At the ML-r2SCAN level, BaNi2Cu3 in P6/mmm shows a transverse sound speed of 2.26 km/s.
At the ML-r2SCAN level, NiSnHfGe₂ in I4̄m2 shows a transverse sound speed of 2.08 km/s.
At the ML-r²SCAN+U level, BiCu₄O₈ in P1̄ shows a transverse sound speed of 2.36 km/s.
According to ML-r2SCAN, Cu₄Fe₃ in Pnma has a transverse sound speed of 2.63 km/s.
According to ML-r2SCAN, Ca3Ti7In4 in C2/m has a transverse sound speed of 2.70 km/s.
At the ML-r2SCAN level, Ga₂CuMg₉ in P4/mmm shows a transverse sound speed of 2.90 km/s.
According to ML-r2SCAN, PdTiHfP in P6₃mc has a transverse sound speed of 2.64 km/s.
According to ML-r2SCAN, AuCaSb in P6₃mc has a transverse sound speed of 1.96 km/s.
At the ML-r2SCAN level, VPW2O9 in P-1 shows a transverse sound speed of 3.20 km/s.
According to ML-r2SCAN, La3Pd3Cu2 in P-62m has a transverse sound speed of 1.69 km/s.
According to ML-r2SCAN, RuPt₈Te₈ in Fm3̄m has a transverse sound speed of 1.81 km/s.
At the ML-r2SCAN level, GaLi₃F₆ in P2₁/c shows a transverse sound speed of 3.25 km/s.
According to ML-r2SCAN, Ce₅CO₂N₂ in R3̄m has a transverse sound speed of 3.08 km/s.
At the ML-r2SCAN level, Cr₂AuO₄ in Fd3̄m shows a transverse sound speed of 2.40 km/s.
According to ML-r²SCAN+rVV10, Sr₃NSb₂ in P6̄2m has a transverse sound speed of 2.22 km/s.
According to ML-r²SCAN+rVV10, C14H34CuN4O18S2 in P-1 has a transverse sound speed of 2.21 km/s.
At the ML-r2SCAN level, PdTiN in Pnma shows a transverse sound speed of 3.08 km/s.
At the ML-r2SCAN level, AcTm3Mo4BrO16 in P21/m shows a transverse sound speed of 2.71 km/s.
According to ML-r2SCAN, Rb₂Sc₆ON in Fm3̄m has a transverse sound speed of 2.92 km/s.
At the ML-r2SCAN level, Ti2Sc3Ni2 in Pmmn shows a transverse sound speed of 2.76 km/s.
At the ML-r2SCAN level, Al₂AuSc₃ in P4/mmm shows a transverse sound speed of 2.67 km/s.
According to ML-r²SCAN+rVV10, Na2ZnSiRh2S9 in R3 has a transverse sound speed of 2.60 km/s.
According to ML-r2SCAN, CaNaRbI₃Br in Pnma has a transverse sound speed of 1.46 km/s.
According to ML-r²SCAN+rVV10, Ba₂GeS₄ in Pnma has a transverse sound speed of 1.97 km/s.